# Properties predicted by machine learning for materials that may not exist (not first-principles results)

| formula | symmetry | functional | remark | result |
|---|---|---|---|---|
| Hg$_{2}$AgGaGeS$_{5}$ | P-1 | ML-r2SCAN meta-GGA | - | bulk elastic modulus 34.9 GPa |
| Pt dissolved in Au at 800 K | - | ML-r2SCAN meta-GGA | - | ΔG$_{seg}$ at grain boundaries -0.06 eV |
| P4$_{2}$/nmc HgI$_{2}$(001) grown on P3$_{1}$21 GaPO$_{4}$(0001) | - | ML-r2SCAN+rVV10 with HSE06 band edges | - | ΔE$_{v}$ (HgI$_{2}$ relative to GaPO$_{4}$) 1.79 eV |
| Fm-3m Al(100)/F-43m GaP(100) Schottky contact, coincidence cell 2 | - | ML-r2SCAN+rVV10 with HSE06 band edges | this method failed a lab check | electron injection barrier 1.43 eV |